largely disordered LaRe on amorphous ZrO2 with 4.5 O/nm² between them by ML-DFT (r2SCAN) (remark: a learned potential made the glass) -> unrelaxed W_sep 3.9 J/m^2
manganese selenite (P21/m) by ML-DFT (r2SCAN) -> optical permittivity ε_opt 3.7